Surrogate-model predictions

With ML-predicted r2SCAN, we obtain for the +2 state of Bi_Si–V_Si pair in SiC (space group F-43m) (3C) a migration barrier of 6.18 eV. With ML-predicted HSE06, we obtain for Cu in interstitial configuration in charge state +2 in Al2O3 (θ-phase) a hopping barrier for long-range diffusion of 0.31 eV.